ML estimates for real and hypothetical materials (not calculations)

We ran ML-r2SCAN with HSE06's shift on melt-quenched amorphous Al2O3-ZrO2-Ta2O5 (29.9 mol% Al2O3 and 19.4 mol% Ta2O5, balance ZrO2) (remark: a learned potential made the glass; this method failed a lab check) and found that its predicted optical gap E_opt from Tauc extrapolation is 4.99 eV.